Y<sub>2</sub>ZrZn<sub>6</sub> in P6/mmm, No. 191; ML-DFT-r2SCAN; bulk elastic modulus: 85 GPa
(10-17)-oriented Y<sub>4</sub>OCd<sub>2</sub> surface in R-3m, No. 166; ML-DFT-r2SCAN; specific surface energy: 1.01 J m-2
SrVO<sub>2</sub>(SeO<sub>3</sub>)F in Pbca, No. 61, Cl substitutional on O (Cl<sub>O</sub>); ML-DFT-HSE06 (remark: further charges may be stable); E(+1/0) - E<sub>VBM</sub>: 2.86 eV
CuZn(110) on SrO-ended SrTiO3(001) (cubic perovskite structure); ML-r2SCAN+rVV10 with HSE06 band edges; electron barrier height: 1.07 eV
non-crystalline Ge<sub>54</sub>Te<sub>41</sub>Se<sub>5</sub>; an ML model of a learned potential; density: 5.28 g cm⁻³
LiMgVO<sub>4</sub> in P2<sub>1</sub>, No. 4, vacant O site (Va<sub>O</sub>); ML-DFT-HSE06 (remark: further charges may be stable); E(+1/0) - E<sub>VBM</sub>: 4.04 eV
(110)-oriented Ba<sub>4</sub>Si<sub>7</sub>Sb<sub>14</sub>PPt<sub>8</sub> surface in I-4, No. 82; ML-r2SCAN+rVV10; workfunction: 4.05 eV
GaN in P6<sub>3</sub>mc, No. 186, Si substitutional on N (Si<sub>N</sub>); ML-DFT-r2SCAN (remark: further charges may be stable); E(0/-1) - E<sub>VBM</sub>: 1.76 eV
ZrSi/InAs(100) stack; ML-DFT-r2SCAN; interfacial energy γ: 0.47 J m-2
C<sub>5</sub>H<sub>4</sub>CaN<sub>2</sub>O<sub>5</sub> in P2<sub>1</sub>/c, No. 14, vanadium substitutional on H; ML-r2SCAN with HSE06 band edges (remark: further charges may be stable); E(0/-1) - E<sub>VBM</sub>: 4.02 eV
non-crystalline Y<sub>0.36</sub>Mg<sub>0.28</sub>Hf<sub>0.25</sub>Ti<sub>0.11</sub>O<sub>0.786</sub>N<sub>0.503</sub>; ML-r2SCAN+rVV10 (remark: a learned potential made the glass); density: 5.86 g cm⁻³
Pb<sub>15</sub>Ti<sub>16</sub>SnO<sub>48</sub> in P4mm, No. 99; ML-DFT-r2SCAN; electron band mass: 1.50 m_0
Hf12Sc6Be2Cu4O39 in Imm2; ML-r2SCAN and HSE06; low-frequency dielectric constant: 22.1
(0001)-oriented NbInW<sub>2</sub>O<sub>2</sub> surface in P-3, No. 147; ML-DFT-r2SCAN; specific surface energy: 0.24 J m-2
Cu<sub>2</sub>Hf<sub>2</sub>O<sub>5</sub> in C2/c, No. 15; ML-DFT-r2SCAN; ε<sub>∞</sub> (r2SCAN): 5.10
Sb in R-3m, dilute Ru solute; ML-r2SCAN+rVV10; E<sub>sol</sub> relative to the pure solute element: 1.32 eV
Mg<sub>2</sub>In<sub>4</sub>Bi<sub>3</sub> in I4/m, No. 87; ML-r2SCAN+rVV10; predicted band gap: 0.00 eV
CaBePH in P3m1, No. 156; ML-r2SCAN+rVV10; E<sub>f</sub>: -0.87 eV/atom
CdSe/GaAs<sub>1−x</sub>Sb<sub>x</sub> (x = 0.6875) interface grown on In<sub>0.125</sub>Al<sub>0.875</sub>Sb(001); ML-HSE06 + SOC (remark: this method failed a lab check); electron barrier from CdSe into GaAs<sub>0.3125</sub>Sb<sub>0.6875</sub>: 0.20 eV
Fe(110)/Al-terminated γ-LiAlO2-type LiAlO<sub>2</sub>(101); ML-r2SCAN+rVV10 (remark: this method failed a lab check); work of separation: 1.90 J m-2
Re<sub>3</sub>PO in P-4m2, No. 115; ML-DFT-r2SCAN; E<sub>f</sub>: -0.51 eV/atom
amorphous SiO2/HfO2 with an oxide layer of 75% V and 25% Sn; ML-DFT-r2SCAN (remark: a learned potential made the glass; this method failed a lab check; the HfO2 is largely crystalline); shift in threshold voltage: -0.178 V
non-crystalline 49.2Y<sub>2</sub>O<sub>3</sub>·41.3SiO<sub>2</sub>·9.5La<sub>2</sub>O<sub>3</sub>; ML-DFT-r2SCAN (remark: a learned potential made the glass); predicted band gap E<sub>g</sub> including band-tail states: 4.34 eV
Sr<sub>3</sub>At<sub>2</sub>H<sub>14</sub>C<sub>18</sub>O<sub>5</sub> in I-4c2, No. 120; ML-DFT-HSE06; predicted band gap: 3.53 eV